Machine-learning estimates, not calculations

Compound	Space group	System	Theory	Remark	Result
zinc-blende SiGe	F-43m	C on Si's site next to Ni on Si's site, an ordered alloy	ML-HSE	-	binding energy (positive if they attract) (between neutral defects) 0.19 eV
4H-silicon carbide	P6_3mc, no. 186	In_Si–Sb_Si complex	ML-estimated HSE	-	binding energy (positive if they attract) (Fermi level at the valence band's top) -0.01 eV
diamond cubic Si	Fd-3m	P on Si's site next to interstitial Cu	estimated HSE	-	binding energy (positive if they attract) (P_Si(+1) + Cu_i(0) → P_Si–Cu_i(+1)) 0.05 eV
wurtzite gallium nitride	P6_3mc, no. 186	As_N–Cl_N complex	surrogate HSE	-	binding energy (positive if they attract) (Fermi level at the conduction band's bottom) 0.15 eV
monoclinic zirconium dioxide	-	Cl_O–Te_O complex	ML-HSE	shallow levels aren't counted	transition level above valence band (+7/+5) 0.5 eV
IGZO	P2/m, no. 10	Si_In–Sr_Zn complex, alloy in an ordered configuration	ML-predicted HSE	-	binding energy (positive if they attract) (between neutral defects) 0.36 eV
monoclinic HfO2	P21/c	Al on Hf's site next to interstitial Cu	ML-HSE	-	binding energy (positive if they attract) (Al_Hf(-1) + Cu_i(+2) → Al_Hf–Cu_i(+1)) 1.53 eV
β-Si3N4	P63/m	Br on N's site next to a vacancy of Si	ML-estimated HSE	-	binding energy (positive if they attract) (between neutral defects) 9.25 eV